Rough figures, taken from calculations and perturbed at random

[approximate HSE06] 4H-SiC (P63mc), C on Si's site next to Cl on C's site (remark: C_Si–Cl_C can rearrange into a lower defect): binding energy (positive if they attract) (C_Si(0) + Cl_C(+3) → C_Si–Cl_C(+3)) = 1.83 eV
[approximate HSE06] diamond (C), substitutional O atom complexed with a substitutional Mg atom: binding energy (positive if they attract) (Mg_C(-2) + O_C(0) → Mg_C–O_C(-2)) = 4.79 eV
[approximate HSE06] monoclinic indium gallium zinc oxide (InGaZnO4) (P2/m), Zn vacancy complexed with a Ga-on-Zn antisite, modeled as an ordered alloy (remark: the host may rearrange around Ga_Zn–v_Zn(+2); a lower state of Ga_Zn–v_Zn(+2) may be missing; the host may rearrange around v_Zn(+1); a lower state of v_Zn(+1) may be missing): binding energy (positive if they attract) (Ga_Zn(+1) + v_Zn(+1) → Ga_Zn–v_Zn(+2)) = -0.44 eV
[approximate HSE06] HfO2 (Pca21), C on O's site next to N on O's site: binding energy (positive if they attract) (between neutral defects) = 3.2 eV